A fitted model's guesses for possibly hypothetical materials (not calculations)

We ran ML-r2SCAN+rVV10 on 1L-SnSe on an Au(100) electrode and found that its work of adhesion W_adh for rigid separation is 1.0 J/m2.

When 1L-ZrNCl on a TiN(110) electrode is calculated with ML-r2SCAN+rVV10, the work of adhesion W_adh for rigid separation is 1.2 J/m2.

We ran ML-r2SCAN+rVV10 on 1L-WSi2N4 on a TaN(100) electrode and found that its work of adhesion W_adh for rigid separation is 0.8 J/m2.

We ran ML-r2SCAN+rVV10 on 1L-HfS2 on a ZrC(100) electrode and found that its work of adhesion W_adh for rigid separation is 0.8 J/m2.

We ran ML-r2SCAN+rVV10 on 1L-MoTe2 on a Pt(100) electrode and found that its work of adhesion W_adh for rigid separation is 1.7 J/m2.

We ran ML-r2SCAN+rVV10 on monolayer BiOBr on Cu(110) and found that its work of adhesion W_adh for rigid separation is 0.5 J/m2.

We ran ML-r2SCAN+rVV10 on 1L-Bi2Se3 on a NbS2 electrode and found that its work of adhesion W_adh for rigid separation is 0.3 J/m2.

When 1L-α-In2Se3 (octahedral In down) on an Ir(111) electrode is calculated with ML-r2SCAN+rVV10, the work of adhesion W_adh for rigid separation is 1.6 J/m2.

We ran ML-r2SCAN+rVV10 on 1L-MoSSe (S side down) on a TiSe2 electrode and found that its work of adhesion W_adh for rigid separation is 0.3 J/m2.

We ran ML-r2SCAN+rVV10 on 1L-MoSe2 on a ZrSiSe electrode and found that its work of adhesion W_adh for rigid separation is 0.3 J/m2.

We ran ML-r2SCAN+rVV10 on 1L-PtS2 on a Bi(0001) electrode and found that its work of adhesion W_adh for rigid separation is 0.3 J/m2.

We ran ML-r2SCAN+rVV10 on monolayer MoSSe (Se side down) on MoSi2(110) and found that its work of adhesion W_adh for rigid separation is 0.8 J/m2.

When 1L-MoSSe (Se side down) on a Pb(110) electrode is calculated with ML-r2SCAN+rVV10, the work of adhesion W_adh for rigid separation is 0.4 J/m2.

When 1L-ZrS2 on an Ir(110) electrode is calculated with ML-r2SCAN+rVV10, the work of adhesion W_adh for rigid separation is 2.4 J/m2.

When monolayer Bi2Te3 on RuAl(110) is calculated with ML-r2SCAN+rVV10, the work of adhesion W_adh for rigid separation is 2.3 J/m2.

When 1L-α-In2Se3 (tetrahedral In down) on a Ni(111) electrode is calculated with ML-r2SCAN+rVV10, the work of adhesion W_adh for rigid separation is 1.3 J/m2.

We ran ML-r2SCAN+rVV10 on monolayer WSi2N4 on Sn(101) and found that its work of adhesion W_adh for rigid separation is 0.3 J/m2.

We ran ML-r2SCAN+rVV10 on 1L-WSSe (Se side down) on an In(001) electrode and found that its work of adhesion W_adh for rigid separation is 0.4 J/m2.

When monolayer ZrNCl on Ru(0001) is calculated with ML-r2SCAN+rVV10, the work of adhesion W_adh for rigid separation is 0.5 J/m2.

When 1L-PtS2 on a TiSe2 electrode is calculated with ML-r2SCAN+rVV10, the work of adhesion W_adh for rigid separation is 0.3 J/m2.

When 1L-ZrS3 on a Ti(0001) electrode is calculated with ML-r2SCAN+rVV10, the work of adhesion W_adh for rigid separation is 6.5 J/m2.

When 1L-HfS2 on a HfTe2 electrode is calculated with ML-r2SCAN+rVV10, the work of adhesion W_adh for rigid separation is 0.2 J/m2.

When 1L-h-BN on an As(01-12) electrode is calculated with ML-r2SCAN+rVV10, the work of adhesion W_adh for rigid separation is 0.3 J/m2.

When 1L-BiOCl on a Sn(100) electrode is calculated with ML-r2SCAN+rVV10, the work of adhesion W_adh for rigid separation is 0.3 J/m2.

When 1L-WSe2 on a Nb2CS2 electrode is calculated with ML-r2SCAN+rVV10, the work of adhesion W_adh for rigid separation is 0.4 J/m2.

When monolayer ZrS3 on Pb(100) is calculated with ML-r2SCAN+rVV10, the work of adhesion W_adh for rigid separation is 0.4 J/m2.

We ran ML-r2SCAN+rVV10 on monolayer phosphorene on IrO2(110) and found that its work of adhesion W_adh for rigid separation is 2.6 J/m2.

We ran ML-r2SCAN+rVV10 on 1L-MoTe2 on a Ta2Se electrode and found that its work of adhesion W_adh for rigid separation is 0.3 J/m2.

We ran ML-r2SCAN+rVV10 on 1L-α-In2Se3 (tetrahedral In down) on an Os(0001) electrode and found that its work of adhesion W_adh for rigid separation is 2.6 J/m2.

We ran ML-r2SCAN+rVV10 on monolayer h-BN on Ni(110) and found that its work of adhesion W_adh for rigid separation is 0.9 J/m2.

We ran ML-r2SCAN+rVV10 on 1L-PtTe2 on a NiSi2(111) electrode and found that its work of adhesion W_adh for rigid separation is 0.8 J/m2.

We ran ML-r2SCAN+rVV10 on 1L-Bi2Te3 on a Cd(0001) electrode and found that its work of adhesion W_adh for rigid separation is 0.5 J/m2.